Surrogate-model predictions

Ni$_3$Sn$_4$(100) on top of Cu(111) by surrogate r²SCAN+rVV10 => interface separation energy 2.59 J/m²